Properties predicted by machine learning for real and hypothetical materials (not first-principles results)

[an ML model of a dielectric-dependent hybrid+SOC] AgNbO3/LaAl0.75Lu0.25O3 heterostructure, strained to BiAl0.75Lu0.25O3 (001) (remark: this method failed a lab check): electron barrier from the first layer into the second = 3.22 eV
[ML-r2SCAN+rVV10] Pd (001) on polar orthorhombic hafnia-structured HfO2 (210) (remark: this method failed a lab check): work of separation = 1.52 J/m²
[ML-r2SCAN with HSE06 band edges] orthorhombic strontium orthostannate (Cmce), Bi_i defect, in the growth regime where the defect forms most readily (remark: further charges may be stable): formation energy with Fermi level in mid gap = 3.60 eV
[ML-r2SCAN+rVV10] monoclinic C14H13ClO4 (Pc): electron effective mass = 8.3 m_e
[ML-r2SCAN+rVV10] amorphous Ga33Si8Te10Se49 (remark: a learned potential made the glass): Young's modulus = 32.6 GPa
[an ML model of the study of adsorption in HSE06 (starting from r2SCAN's structures)] ZnGa2O4 (Fd-3m), (100) surface: adsorption energy of OH by HSE06 = 1.75 eV
[ML-r2SCAN with HSE06 band edges] Ba3MgTiWO9 (P63mc), Ti on O's site (remark: further charges may be stable): transition level above valence band (0/-1) = 3.72 eV
[ML-r2SCAN+rVV10] a-(HfO2)0.551(Al2O3)0.198(ZrO2)0.251 (remark: a learned potential made the glass): formation energy = -3.57 eV/atom
[ML-HSE06+SOC] Al0.5Ga0.5N0.8125Sb0.1875/In0.5625Al0.4375As0.4375P0.5625 heterostructure, strained to In0.25Ga0.75As (110) (remark: this method failed a lab check): hole barrier from the first layer into the second = -0.24 eV
[ML-r2SCAN+D3] a-As50Se50 (remark: a learned potential made the glass): formation energy = 0.00 eV/atom
[ML-DFT (r2SCAN)] cubic titanium (Pm-3n), dilute solid solution of tin: heat of solution from its element = -1.39 eV
[ML-r2SCAN+rVV10] orthorhombic PbGeS3 (Pnma), lead–germanium anti-site defect pair, charge: 0: energy to exchange two nearby atoms = 2.23 eV
[ML-r2SCAN+rVV10 with HSE06 band edges] triclinic Rh9Ir6Sn5Ga2In3S10 (P1), In_S defect, in the growth regime where the defect forms most readily (remark: further charges may be stable): formation energy with Fermi level in mid gap = 1.35 eV
[ML-HSE06+SOC] In0.625Ga0.375As/Si0.90625Ge0.09375 heterostructure, strained to Si (001) (remark: this method failed a lab check): electron barrier from the first layer into the second = 0.09 eV
[ML-r2SCAN+rVV10] cubic rubidium astatide (Pm-3m): formation energy = -1.53 eV/atom
[ML-hybrid DFT (HSE06)] triclinic Ca6La4O23Te (P1): predicted band gap = 4.49 eV
[ML-r2SCAN+rVV10] orthorhombic Sc3Y4Ge9Te16 (Pmm2): predicted band gap = 0.00 eV
[ML-r2SCAN+rVV10] BiAl3Te6 (P1), (10-1) surface: ionization potential = 5.40 eV
[ML-r2SCAN+rVV10] orthorhombic Cu19La3Sr6Ba9Te (Fmmm): formation energy = -0.12 eV/atom
[ML-r2SCAN with hybrid band edges] amorphous Sr0.6B0.4O0.73N0.31 on 4H-SiC (remark: a learned potential made the glass; this method failed a lab check): electron barrier = -0.05 eV
[ML-hybrid DFT (HSE06)] rhombohedral cesium hexafluorotantalate (R-3): electronic permittivity = 2.04
[ML-DFT (r2SCAN)] a-Al2O3/Mg3Ba interface, with 4.5 interfacial O atoms per nm² (remark: a learned potential made the glass): unrelaxed work of separation = 2.25 J/m²
[ML-r2SCAN+U] MgFeO(BO3) (Pnma): shear modulus = 78 GPa
[ML-r2SCAN on a learned potential's paths] orthorhombic Ga9Pt2Y3 (Immm), yttrium hopping between interstitial positions, path: the easiest: migration barrier = 1.07 eV